Estimates from a network trained on simulations for possibly hypothetical materials.

trigonal PtSe2(0001)/rock-salt NiO(100) interface | ML-r²SCAN+rVV10 with HSE06 band edges (remark: this method failed a lab check) | n-type SBH 3.23 eV
V3Sr on amorphous HfO2 | ML-r²SCAN (remark: a learned potential made the glass; this method failed a lab check) | effective work function 3.28 eV
copper mercury selenide Cu2HgSe3 (Cc, no. 9) | ML-HSE | estimated bandgap energy 0.00 eV
(010) AlBO3 surface (P21212, no. 18) | an ML model of the study of adsorption in HSE06 (starting from r²SCAN's structures) | hybrid-DFT (HSE06) adsorption energy for *H 1.42 eV
titanium iridium nitride Ti4Ir3N (R-3m, no. 166), neutral missing nitrogen atom, under nitrogen-rich conditions | ML-r²SCAN | formation energy 3.17 eV
barium titanium oxide BaTiO3 (P63cm, no. 185), (11-20) slab | ML-r²SCAN | IP 4.86 eV
AgIn3Sb2Se2 (P-4m2, no. 115), indium-site magnesium, in the growth environment that most promotes this defect | ML-r²SCAN+rVV10 with HSE06 band edges (remark: further charges may be stable) | formation energy (EF = Eg/2) 1.25 eV
HfB2/H-terminated diamond(110) Schottky junction | ML-r²SCAN with HSE06 band edges (remark: this method failed a lab check) | n-type SBH 4.91 eV
glassy Ti0.57La0.23Nb0.2O1.98 | ML-r²SCAN with HSE06's shift (remark: a learned potential made the glass; this method failed a lab check) | estimated optical gap E_opt from Tauc extrapolation 4.23 eV
SnMgPd (P4/nmm), (001) surface | ML-r²SCAN | vacuum work function 4.12 eV
YHoAgSe4S (P1, no. 1) | ML-HSE (remark: 4f levels left out) | estimated bandgap energy 0.00 eV
glassy Si0.46Ge0.28S0.26 | ML-r²SCAN+rVV10 (remark: a learned potential made the glass) | Young's modulus (Y) 73 GPa
1L Bi2Se3 on a ZrSiTe electrode | ML-r²SCAN+rVV10 | ideal work of separation (unrelaxed) 0.26 J/m^2
LaGa2BH12 (P-1) | ML-r²SCAN | me* 2.21 m_0
SrGeO3/PbHf0.5Ti0.5O3 on SrTiO3(001) | an ML model of a dielectric-dependent hybrid with spin–orbit coupling (remark: this method failed a lab check) | valence band offset ΔEv (positive if lower in PbHf0.5Ti0.5O3) -1.00 eV
La3GaGe3 (Imm2) | ML-r²SCAN | estimated bandgap energy 0.00 eV